formula & space group & case & method & remark & result \\
\hline
a-Sb0.46Te0.27Se0.27 & - & - & ML-r²SCAN+rVV10 & a learned potential made the glass & formation energy -0.1 eV/atom \\
Cs2AcNpSe4 & P2/m & - & ML-r²SCAN+rVV10 & - & effective mass of a hole (m*_h) 1.1 m₀ \\
amorphous SiO2/HfO2 with an oxide layer of 75% Pb and 25% Sn & - & - & ML-r2SCAN & a learned potential made the glass; this method failed a lab check; the HfO2 is largely crystalline & threshold voltage shift ΔV_th -0.72 V \\
InxGa1−xAs (x = 0.25)/InxAl1−xAs (x = 0.3125) heterostructure on a (001) In0.5625Al0.4375P substrate & - & - & ML-HSE06+SOC & this method failed a lab check & conduction-band offset (In0.3125Al0.6875As minus In0.25Ga0.75As) 0.6 eV \\
CdBe3Te4 & P4_32_12 & - & ML-r2SCAN & - & effective mass of a hole (m*_h) 0.6 m₀ \\
Ga2V4S7 & R3m & - & ML-r²SCANh & - & high-frequency dielectric constant 8 \\
AgMg2F5 & Cmcm & (100) surface & ML-r2SCAN & - & specific surface energy 0.6 J m⁻² \\
Cs6CdGeSb4 & P2/c & - & ML-r²SCAN+rVV10 & - & shear modulus μ 6 GPa \\
AlGaSb2 (001) contacted by Co2Si & - & - & ML-r2SCAN & - & interface energy 1.3 J m⁻² \\
amorphous In65Al20B10Se5 oxide & - & - & ML-r2SCAN & a learned potential made the glass & total dielectric constant (electronic + ionic) 13 \\
Mn2FeRhO6 & Fm-3m & - & ML-HSE06 & - & predicted band gap 0.7 eV \\
TiO2 & P4_2/mnm & Ti-site Tc (Tc_Ti) & ML-HSE06 & further charges may be stable & transition level ε(+/0) measured from the VBM 1.8 eV \\